Ca3O7Ru3Se7Zn3 [R-3m] by ML-DFT-r2SCAN → vibrational free energy at 200 K 26.6 meV atom⁻¹
AlAu4CaPt2 [R-3m] by ML-DFT-r2SCAN → volume per atom 18.3 A^3/atom
CaH12HfO12P6 [R-3] by ML-DFT-HSE06 → electronic polarizability volume 28.8 Å³ per formula unit
Ni3Tc [Pm-3m] by ML-DFT-r2SCAN → absorptive part of the interband relative permittivity at 0.5 eV 97
Au2CuV [P4/mmm] by ML-DFT-r2SCAN → dip reflectivity R_dip 56.2 %
CuO6PdPt2 [Cmmm] by ML-DFT-r2SCAN → C33 351 GPa
Al2Sr3 [Cmmm] by ML-DFT-r2SCAN → electronic density of states at the Fermi level N(E_F) 0.77 per eV per atom
BiGaO3 [C2/c], neutral vacancy on the O sublattice (V(O)), O-rich growth conditions by ML-DFT-r2SCAN → formation energy of the unrelaxed defect 4.43 eV
Ca2Rh3PtAs4 [P-4m2] by ML-DFT-r2SCAN → atomisation energy per atom 4.60 eV/atom
MgTiGeO5 [Cc], at 300 K by ML-DFT-r2SCAN → Λ_median of heat-carrying phonons 20.9 nm
S4Sc3 [C2/m] by ML-r2SCAN+rVV10 → ħω of the lowest plasmon 1.3 eV
Cs2SrEuSb2 [P-4m2], at 300 K by ML-DFT-r2SCAN → thermal diffusivity of the lattice 0.98 mm²/s
As4Ba4Zr [P42/nmc] by ML-r2SCAN+rVV10 → mean sound velocity v_m 2.04 km/s
hexagonal Mg(0001)/fcc Cu(100) interface by ML-r2SCAN+rVV10 → shortest film–substrate distance 2.53 Å
Pd2Au5 [Pbam] by ML-DFT-r2SCAN → C66 38.8 GPa
Ir5PdTa6 [Immm] by ML-DFT-r2SCAN → ρ 18.8 g/cc